Machine-learning estimates, not calculations

fluorite-type CoSi2(111) with a Pb(001) overlayer was studied in ML-estimated r²SCAN+rVV10 (remark: this method has passed no lab check, and failed one on pairs that react), where its W_sep equals 1.7 J/m2.

a film of cubic CdTe(100) on cubic Mg2Sn(110) was studied in ML-estimated r²SCAN+rVV10, where its W_sep equals 0.67 J/m2.

Within ML-estimated r²SCAN+rVV10, a film of orthorhombic Ru2Si(010) on tetragonal LuVO4(110) (remark: this method failed a lab check: work of separation) is found to have a W_sep of 1.09 J/m2.

Sr(111) on LaGaO3(120) (orthorhombic perovskite structure) was studied in ML-estimated r²SCAN+rVV10 (remark: this method failed a lab check: a work of adhesion's change between two substrates), where its W_sep equals 1.49 J/m2.

Within ML-estimated r²SCAN+rVV10, a film of face-centered cubic Pb(111) on tetragonal FeGa3(101) (remark: this method failed a lab check: work of separation) is found to have a W_sep of 1.59 J/m2.

a film of orthorhombic ScGe2(010) on cubic Fe3O4(100) was studied in ML-estimated r²SCAN+rVV10, where its W_sep equals 2.32 J/m2.

Within ML-estimated r²SCAN+rVV10, a film of hexagonal ZrB2(11-20) on orthorhombic BaPd(111) is found to have a W_sep of 2.22 J/m2.

Within ML-estimated r²SCAN+rVV10, a film of cubic ScAl3(100) on tetragonal ZrSiSe(001) is found to have a W_sep of 0.95 J/m2.

Pmc21 ScAlN2(100) [wurtzite (11-20)] on R-3 ZnGeO3(0001) was studied in ML-estimated r²SCAN+rVV10, where its W_sep equals 1.69 J/m2.

Within ML-estimated r²SCAN+rVV10, P63/mmc Ti(0001) on P-6m2 ZrTe(11-20) is found to have a W_sep of 2.78 J/m2.

a film of rhombohedral Bi(01-15) on orthorhombic NiGe(101) was studied in ML-estimated r²SCAN+rVV10, where its W_sep equals 1.41 J/m2.

Within ML-estimated r²SCAN+rVV10, a film of hexagonal Pt2Ge(10-11) on face-centered cubic Pt(111) is found to have a W_sep of 3.25 J/m2.